Learned estimates of DFT results for known or invented materials

| formula | theory | remark | ε(0) |
|---|---|---|---|
| amorphous Sb14As10P70Se6 | ML-DFT-r2SCAN | a learned potential made the glass | 16.4 |